Estimated by a model fitted to DFT

* film of cubic LuMg(110) on tetragonal YB4(001): ML-predicted r2SCAN+rVV10 ideal work of separation (W_sep) 4.4 J m⁻²
* film of hexagonal Ti(0001) on orthorhombic GeF2(101): ML-predicted r2SCAN+rVV10 (remark: this method failed a lab check: work of separation) ideal work of separation (W_sep) 3.4 J m⁻²
* La(001) on Nb2O5(100) (B-type pentoxide structure): ML-predicted r2SCAN+rVV10 (remark: this method failed a lab check: a work of adhesion's change between two substrates) separation work 2.6 J m⁻²
* film of hexagonal TaSi2(10-10) on body-centered tetragonal In(110): ML-predicted r2SCAN+rVV10 ideal work of separation (W_sep) 2 J m⁻²
* film of fcc Au(110) on tetragonal Cu2ZnSiTe4(110): ML-predicted r2SCAN+rVV10 (remark: this method failed a lab check: work of separation) ideal work of separation (W_sep) 1.1 J m⁻²
* film of α-MoB(001) on cubic AuZn(110): ML-predicted r2SCAN+rVV10 ideal work of separation (W_sep) 2.5 J m⁻²
* film of tetragonal HfO2(001) on tetragonal Rb2HgO2(001): ML-predicted r2SCAN+rVV10 ideal work of separation (W_sep) 0.3 J m⁻²
* film of trigonal Ti3O(0001) on CsCl-type HoHg(100): ML-predicted r2SCAN+rVV10 ideal work of separation (W_sep) 3.3 J m⁻²
* Pm-3m FeNi3(111) on C2/c Nb2O5(100): ML-predicted r2SCAN+rVV10 (remark: this method failed a lab check: work of separation) ideal work of separation (W_sep) 1.4 J m⁻²
* film of cubic ZnSe(111)B on trigonal La2O3(01-11): ML-predicted r2SCAN+rVV10 ideal work of separation (W_sep) 0.8 J m⁻²
* film of cubic MgPd(110) on cubic LaPt2(110): ML-predicted r2SCAN+rVV10 ideal work of separation (W_sep) 2.4 J m⁻²
* film of FeB-type ZrGe(110) on tetragonal HfSiS(001): ML-predicted r2SCAN+rVV10 ideal work of separation (W_sep) 0.8 J m⁻²
* film of WC-type ZrTe(10-10) on perovskite YScO3(001): ML-predicted r2SCAN+rVV10 (remark: this method failed a lab check: work of separation) ideal work of separation (W_sep) 0.5 J m⁻²
* film of orthorhombic MoP2(010) on orthorhombic Ti6Ge5(110): ML-predicted r2SCAN+rVV10 ideal work of separation (W_sep) 2.9 J m⁻²
* film of bcc K(111) on D88 Ti5Si3(0001): ML-predicted r2SCAN+rVV10 ideal work of separation (W_sep) 1.1 J m⁻²
* film of hexagonal NbN(10-11) on TiO2(101) (I41/amd): ML-predicted r2SCAN+rVV10 (remark: this method failed a lab check: work of separation) ideal work of separation (W_sep) 2.4 J m⁻²
* film of tetragonal TiAl(110) on cubic BaZrO3(110): ML-predicted r2SCAN+rVV10 (remark: this method failed a lab check: work of separation) ideal work of separation (W_sep) 1.6 J m⁻²
* Bi(0001) on Li2O(111) (antifluorite structure): ML-predicted r2SCAN+rVV10 (remark: this method failed a lab check: a work of adhesion's change between two substrates) separation work 0.3 J m⁻²
* film of scheelite-type CaZnF4(101) on trigonal La2O2S(01-11): ML-predicted r2SCAN+rVV10 ideal work of separation (W_sep) 0.9 J m⁻²
* film of cubic Rb2S(110) on rhombohedral Bi2GeTe4(0001): ML-predicted r2SCAN+rVV10 ideal work of separation (W_sep) 0.3 J m⁻²
* film of tetragonal Sn(101) on orthorhombic ScGe2(010): ML-predicted r2SCAN+rVV10 ideal work of separation (W_sep) 1.6 J m⁻²
* film of WC-type MoP(10-10) on tetragonal Fe2B(001): ML-predicted r2SCAN+rVV10 ideal work of separation (W_sep) 4.7 J m⁻²
* film of tetragonal HfH2(101) on rhombohedral NiS(11-20): ML-predicted r2SCAN+rVV10 ideal work of separation (W_sep) 2.3 J m⁻²
* Pm-3m BaSnO3(100) on I4/m Ba2CaWO6(110): ML-predicted r2SCAN+rVV10 ideal work of separation (W_sep) 3.1 J m⁻²
* film of monoclinic TaTe2(20-1) on γ′-Cu3Al(001): ML-predicted r2SCAN+rVV10 ideal work of separation (W_sep) 0.9 J m⁻²
* film of B2 ErMg(100) on cubic NiAl(110): ML-predicted r2SCAN+rVV10 ideal work of separation (W_sep) 2.8 J m⁻²
* film of cubic Laves phase NdPt2(100) on trigonal Ho2O2Se(01-11): ML-predicted r2SCAN+rVV10 (remark: this method failed a lab check: work of separation) ideal work of separation (W_sep) 1.6 J m⁻²
* Pm-3m LaPd3(100) on Fm-3m NiO(100): ML-predicted r2SCAN+rVV10 (remark: this method failed a lab check: work of separation) ideal work of separation (W_sep) 1.7 J m⁻²
* film of tetragonal Ta2Ni(211) on orthorhombic Cr3C2(001): ML-predicted r2SCAN+rVV10 ideal work of separation (W_sep) 5.5 J m⁻²
* film of rhombohedral NiTiO3(0001) on tetragonal ZrO2(001): ML-predicted r2SCAN+rVV10 ideal work of separation (W_sep) 1.2 J m⁻²
* film of tetragonal Hf2Ge(101) on β′-NbRu(110): ML-predicted r2SCAN+rVV10 ideal work of separation (W_sep) 4.5 J m⁻²
* diamond-structured C(111)–Rh(111) interface: ML-predicted r2SCAN+rVV10 (remark: this method failed its lab check) separation work 2.7 J m⁻²